Approximate values from a learned model for real and hypothetical materials (not first-principles results).

compound & space group & system & functional & result \\
\hline
LaCrIn10Ni3Rh9 & Cmmm & - & ML-DFT (r2SCAN) & reflectivity (450 nm) 46.6 % \\
ErTaO$_{4}$ & P2/c & at T = 300 K & ML-DFT (r2SCAN) & lattice thermal conductivity κ$_{L}$ for 100 nm grains 4.7 W/m·K \\